Machine-learning estimates, not calculations

Calculations on Ba on Zr's site next to Mn on Zr's site in monoclinic ZrO2 (space group P21/c) with ML-estimated hybrid DFT (HSE06) (remark: shallow levels aren't counted) yield a (1+/0) defect level below the bottom of the conduction band of 4.34 eV.
With ML-estimated hybrid DFT (HSE06), we obtain for Al on Zn's site next to As on Zn's site in wurtzite ZnO (space group P63mc) (remark: shallow levels aren't counted) a (3+/2+) defect level below the bottom of the conduction band of 1.56 eV.
With surrogate hybrid DFT (HSE06), we obtain for a pair made of Ag substituting for Zn and Ti substituting for In in IGZO (InGaZnO4) (space group P2/m, no. 10) (an ordered alloy) (remark: shallow levels aren't counted) a (1+/0) defect level below the bottom of the conduction band of 2.3 eV.
Calculations on a pair made of a Fe interstitial and a N interstitial in silicon (Si) with surrogate hybrid DFT (HSE06) (remark: shallow levels aren't counted) yield a (1+/0) defect level below the bottom of the conduction band of 0.59 eV.